According to ML-HSE06 with spin–orbit coupling, Al0.375Ga0.625As/Al0.1875Ga0.8125As0.625P0.375 on AlAs(110) (remark: this method failed a lab check) has a conduction band offset (Al₀.₁₈₇₅Ga₀.₈₁₂₅As₀.₆₂₅P₀.₃₇₅ relative to Al₀.₃₇₅Ga₀.₆₂₅As) of -0.06 eV.
At the ML-HSE06 with spin–orbit coupling level, the junction between InAs and In₀.₄₃₇₅Al₀.₅₆₂₅As, (110) orientation, at the in-plane lattice constant of GaAs₀.₁₂₅Sb₀.₈₇₅ (remark: this method failed a lab check) shows a conduction band offset (In₀.₄₃₇₅Al₀.₅₆₂₅As relative to InAs) of 0.49 eV.